All values below are estimates from a machine-learned model of what the named method would give, not calculations or measurements. Some random noise has been added.

The neutral-pair binding energy that ML-predicted HSE06 assigns to Ag at a site normally held by Ge and an extra S atom between lattice sites on neighbouring sites in germanium is 0.48 eV.
Within ML-predicted HSE06, the stepwise interstitial binding energy for an interstitial N atom bound to the Te4V cluster in silicon (remark: all defects neutral) comes to 1.1 eV.
The short answer is that the ML-predicted HSE06 vacancy-dopant cluster binding energy (amount by which the neutral cluster lies below all its isolated neutral parts) for the Te3V complex in silicon is 8.5 eV.
At the ML-predicted HSE06 level, the complex binding energy (sum of the two neutral formation energies minus that of the neutral pair) for the In_Si substitutional defect adjacent to the Se-on-Ge substitution in SiGe, ordered as zinc blende (the real alloy is random) is about 1.99 eV.
The ML-predicted HSE06 prediction for the binding energy of O occupying one Si site and Hf on the Si sublattice in adjacent positions in the silicon lattice (remark: all defects neutral) is 2.63 eV.
In ML-predicted HSE06, the neutral-interstitial binding energy associated with the complex formed when an interstitial W atom joins a dopant-vacancy complex of composition S4V in silicon is 0.2 eV.
